Estimates, from a fitted model

For each compound: ML-estimated longitudinal sound speed [km/sec]; ML-estimated room-temperature thermal conductivity [W/mK]; ML-estimated formation enthalpy [eV/atom]; ML-estimated atomic volume [Å³]; ML-estimated Debye temperature [kelvin]
FeYAs | 5.1, 3.41, -0.93, 18.41, 328
Si15As9C8Se2O7 | 5.1, 6.5, -0.71, 17.92, 355
InMnCuSe$_3$ | 3.8, 1.73, -0.62, 24.5, 204
GaHIN | 3.5, 3.44, -0.50, 19.91, 221
ZnCa$_2$Sb$_2$ | 4.1, 1.44, -0.86, 28.0, 255
RuWZr | 5.2, 26.5, -0.32, 17.07, 323
ZnIn2SiAs4 | 4.6, 5.3, -0.28, 24.4, 285
MnBe2O4 [R-3] | 9, 10.7, -2.55, 8.49, 803
Zn$_{0.1}$Mg$_{1.9}$Si$_{0.39}$Sn$_{0.6}$Bi$_{0.01}$ | 5.5, 2.57, -0.25, 23.7, 384
V$_3$C | 7.7, 28.2, -0.41, 11.18, 592
SiRu$_4$ | 6.2, 15.2, -0.19, 13.36, 396
Na2.4K0.6BS3 | 4.2, 1.23, -1.14, 22.4, 264
Na5Fe2S5 | 4.3, 1.75, -1.11, 21.5, 277
NiCdSrAs$_2$ [I4/mmm] | 4.0, 11.8, -0.66, 21.4, 226
CdP$_{0.35}$GeAs$_{1.65}$ [I$\bar{4}$2d] | 4.4, 3.02, -0.13, 24.3, 257
Ag$_8$Yb$_2$Ba$_2$Se$_9$ | 3.2, 0.404, -0.98, 24.2, 171
MgSb2Ge | 4.0, 6.5, -0.16, 30.4, 233
CuScC$_4$ | 6.7, 19.0, 0.10, 12.97, 409
Ba0.42Ni4Sb7.68Sn4.32 | 4.2, 17.2, -0.26, 23.2, 269
F$_2$ | 2.5, 2.33, -0.22, 15.15, 157
KSbO$_2$ | 3.5, 2.01, -1.68, 19.14, 243
SnCd | 2.7, 63, -0.01, 24.7, 132
Hf$_{0.48}$Ta$_{0.52}$C$_{0.94}$ | 6.4, 37.3, -0.98, 11.61, 574
Ba0.92Pd4Sb4.41Sn7.59 | 3.9, 12.1, -0.45, 24.5, 226
ZnRb$_2$Ge$_2$Se$_6$ | 2.7, 0.72, -0.82, 29.3, 170
Ni$_{2.48}$V$_{0.5}$S$_4$ [Fd$\bar{3}$m] | 5.7, 2.90, -0.57, 15.68, 367
InNaCs$_2$As$_2$ | 2.8, 0.71, -0.60, 33.2, 168
Mn0.26H16Ge25.74S2 | 3.6, 2.68, 0.06, 17.65, 239
CoCdBr$_2$Cl$_2$ | 2.8, 1.05, -1.01, 26.2, 159
SiH4 | 3.3, 6.9, 0.03, 13.79, 221
CrGeS3 | 4.4, 3.58, -0.69, 19.46, 293